Approximate values from a learned model for known or invented materials

Task: estimate the ML-DFT-r2SCAN result for the Sc-Pd-Zr compound ScPd4Zr3 (No. 139).
Answer: ħω_p 4.66 eV

Task: estimate the ML-r²SCAN+rVV10 result for InPTe3 (22-43) (No. 148).
Answer: ionisation energy 5.17 eV

Task: estimate the ML-r²SCAN+rVV10 with HSE06 band edges result for Pm-3m FeRh(100) on Fm-3m LiF(100) (remark: this method failed a lab check).
Answer: n-type SBH 5.07 eV

Task: estimate the ML-r²SCAN with HSE06 band edges result for an YC2/β-Ga2O3(-201) Schottky junction (remark: this method failed a lab check).
Answer: n-type SBH -0.20 eV

Q: What does ML-DFT-r2SCAN give for the Co-Cu compound Co3Cu (No. 187)?
A: The B0 is 204 GPa.

Task: estimate the ML-r²SCAN+rVV10 result for the LiBiO2 homobilayer (remark: this method failed a lab check).
Answer: separation work 0.352 J m-2

Task: estimate the ML-DFT-r2SCAN result for melt-quenched amorphous Si0.54Al0.25Ta0.21OxNy (N/(N+O) = 0.37) (remark: a learned potential made the glass).
Answer: ΔEf -2.18 eV/atom

Q: What does ML-DFT-r2SCAN give for the (017) surface of Ba3Al2Sn2 (Immm)?
A: The surface energy per unit area is 0.61 J m-2.

Q: What does ML-r²SCAN with HSE06 band edges give for interstitial Al in GaAlP2 (P-4m2) (in the growth that favours it most) (remark: further charges may be stable)?
A: The formation energy for EF in the middle of the band gap is 3.46 eV.

Task: estimate the ML-r²SCAN+rVV10 result for Sr2SeBr2 (No. 164).
Answer: predicted band gap Eg 3.79 eV

Q: What does ML-r²SCAN+rVV10 with HSE06 band edges give for Pm-3m SmRh(110) on F-43m CuBr(110) (remark: this method failed a lab check; 4f levels left out)?
A: The n-type SBH is 0.73 eV.

Q: What does ML-r²SCAN+rVV10 with HSE06 band edges give for YAlO3(001) with a ScSe(100) overlayer (remark: this method failed a lab check)?
A: The n-type SBH is 2.60 eV.

Task: estimate the ML-DFT-HSE06 result for the (010) surface of K3LaNp2Sc2Te8S (C2/m) (from the bulk band edges).
Answer: ionisation energy 4.52 eV

Q: What does ML-r²SCAN+rVV10 give for melt-quenched amorphous W0.48Zr0.28Ti0.24O2.48 (remark: a learned potential made the glass)?
A: The mass density is 5.30 g/cm³.

Task: estimate the ML-DFT-r2SCAN result for amorphous Ge25Te36Se39 (remark: a learned potential made the glass).
Answer: static relative permittivity εr 14.2

Task: estimate the ML-HSE06 + spin-orbit coupling result for In0.25Al0.75N/In0.0625Al0.6875Ga0.25N on In0.125Ga0.875N(0001) (remark: this method failed a lab check).
Answer: valence band step from In0.0625Al0.6875Ga0.25N to In0.25Al0.75N 0.06 eV

Q: What does ML-r²SCANh give for magnesium molybdenum oxide (MgMo3O7) (No. 146)?
A: The static k value is 13.2.

Task: estimate the ML-r²SCAN+rVV10 result for tin telluride (Sn5Te4) (No. 5).
Answer: B0 31.4 GPa

Q: What does ML-r²SCAN with HSE06's shift give for melt-quenched amorphous Bi21Se11Te68 (remark: a learned potential made the glass; this method failed a lab check)?
A: The predicted Eg (Tauc) is 0.69 eV.

Task: estimate the ML model of a learned potential result for melt-quenched amorphous Si0.45Y0.25Mg0.23Ti0.07O1.645.
Answer: mass density 3.35 g/cm³

Task: estimate the ML model of a dielectric-dependent hybrid + spin-orbit coupling result for the β-In0.5Al0.5GaO3/β-AlGaO3 heterojunction on a (010) β-In0.25Ga1.75O3 substrate (remark: this method failed a lab check).
Answer: valence band step from β-AlGaO3 to β-Al0.5In0.5GaO3 0.18 eV

Task: estimate the ML-r²SCAN+rVV10 with HSE06 band edges result for V on In's site in In3AlSb4 (I-42m) (in the growth that favours it most) (remark: further charges may be stable).
Answer: formation energy for EF in the middle of the band gap 1.29 eV

Q: What does ML-DFT-r2SCAN give for the (11-3) surface of GaIr2O6 (Cm)?
A: The surface energy per unit area is 1.53 J m-2.

Task: estimate the ML-r²SCAN+rVV10 result for C14H10ClN3S (No. 2).
Answer: formation energy per atom 0.04 eV/atom